Estimates, from a fitted model

# ML-estimated band-gap energy [electron volts]; ML-estimated mean atomic volume [Å³]; ML-estimated Debye temperature [K]; ML-estimated thermal conductivity [W/(m K)]; ML-estimated formation enthalpy [eV/atom]
V2SiO7 | 2.7, 13.22, 480, 4.30, -2.5
CuFe0.69Mn0.31O2 | 1.3, 11.40, 400, 4.40, -1.4
CdSbAsO5 (P-1) | 3.6, 14.58, 280, 1.90, -1.5
Rb3Bi2Cl9 | 3.0, 32.0, 160, 0.375, -1.6
KNa2GaO3 | 4.1, 14.92, 380, 2.14, -1.9
Rb2Hg3(GeSe4)2 | 2.0, 29.7, 140, 0.395, -0.58
Mn2Y6O15 | 1.6, 12.42, 480, 2.92, -3.2
MgC0.15Si0.85N2Yb0.02O0.03 | 5.3, 11.10, 790, 10.8, -1.3
Al0.9Ga0.1Sb0.57As0.43 | 1.5, 26.0, 320, 8.8, -0.39
Tl4V3In3O14 | 2.7, 16.16, 260, 1.59, -1.9
Si19Ru11 | 0.77, 13.63, 590, 14.0, -0.53
Sn0.4Ge0.6Se2 | 2.0, 28.0, 180, 1.52, -0.37
GaAs0.94P0.06 | 1.5, 22.5, 350, 16.9, -0.42
Mg2SiS4 (P21) | 4.2, 19.94, 410, 2.39, -1.4
Sn0.1Ge0.9Te | 0.62, 27.7, 210, 1.24, -0.22
SiC0.95O0.05 (F-43m) | 2.5, 10.47, 1100, 112, -0.39